Surrogate-model predictions for real and hypothetical materials.

- In0.25Al0.5625Ga0.1875As/Zn0.125Mg0.875S0.0625Se0.9375 heterojunction, coherently strained to (001)-oriented GaP: ML-HSE06 + spin-orbit coupling (remark: this method failed a lab check) conduction band offset ΔEc (positive if lower in the first layer) 0.0 eV
- face-centered cubic Al(111)/hexagonal LiO(0001): ML-r2SCAN+rVV10 (remark: this method failed a lab check) separation work 5.8 J/m^2
- Cs2Zr(PO4)2 [P-3m1]: ML-r2SCAN (remark: without LO-TO splitting) ω_max(Γ) 1194 1/cm
- tetragonal Ba2ZrO4(001)/rhombohedral NaErS2(0001) heterostructure: ML-r2SCAN+rVV10 with HSE06 band edges (remark: 4f levels left out) valence band offset ΔEv (positive if lower in the substrate) -0.4 eV
- L21 DyCu2In: ML-r2SCAN average linear thermal expansivity at T = 300 K 17 10⁻⁶/K
- amorphous Ge35Sn15Te31Se19: ML-r2SCAN with HSE06's shift (remark: a learned potential made the glass; this method failed a lab check) predicted Tauc gap 0.5 eV
- Li2GeS3 [Imm2, No. 44], (100) facet: ML-r2SCAN surface energy per unit area 0.4 J/m^2
- CrSi/Si(110), with interfacial Sn: ML-r2SCAN interfacial energy 1.6 J/m^2
- RhCo2 [Immm, No. 71]: ML-r2SCAN Drude plasma energy ħΩ_p 6.5 eV
- Co3Mo on amorphous HfO2: ML-r2SCAN (remark: a learned potential made the glass) rigid work of separation 2.3 J/m^2
- Sc3GeC [Cmcm, No. 63], paired C-on-Ge and Ge-on-C antisites, charge: 0: ML-r2SCAN defect formation energy E_form of a closely spaced antisite pair 2.6 eV
- Si0.1875Ge0.8125/In0.1875Al0.625Ga0.1875P heterojunction, coherently strained to (110)-oriented GaAs0.875Sb0.125: ML-HSE06 + spin-orbit coupling (remark: this method failed a lab check) valence band offset ΔEv (positive if lower in the second layer) 1.2 eV
- ZnGeO3 [R-3], interstitial O, in the growth that favours it most: ML-r2SCAN with HSE06 band edges (remark: further charges may be stable) defect formation energy with EF halfway between the VBM and CBM 3.8 eV
- nickelaustinite (CaNi(AsO4)(OH)): ML-r2SCAN+U effective mass of a hole (m*h) 4 mₑ
- Hf2Mg5Pb3O15 [Pnma, No. 62]: ML-PBE0 (remark: without LO-TO splitting) ω_max(Γ) 735 1/cm
- K2TeSe3 [P21/c, No. 14], (010) facet: ML-r2SCAN+rVV10 surface energy per unit area 0.2 J/m^2
- Zn3Al6CSi2N12 [Pc, No. 7], (010) facet: ML-r2SCAN valence band maximum below the vacuum level 5.1 eV
- Cu2InAlS4 [I-42m, No. 121], (102) facet, from the bulk band edges: ML-r2SCAN valence band maximum below the vacuum level 5.3 eV
- Co9Sn2Ge4 [R-3m, No. 166]: ML-r2SCAN shear modulus 70 GPa
- Au, isolated Rh solute atom: ML-r2SCAN ΔH_sol (elemental solute reference) 0.5 eV
- Li7TaO6 [R3]: ML-HSE06 predicted Eg 6.2 eV
- Lu2Ni2O7 [C2/m, No. 12]: ML-r2SCAN+U shear modulus 50 GPa
- Fe3Cr3O [Fd-3m, No. 227]: ML-r2SCAN predicted Eg 0.0 eV
- non-crystalline Si0.89Mg0.11O0.96N0.62: ML-r2SCAN+rVV10 (remark: a learned potential made the glass) modulus of elasticity 137 GPa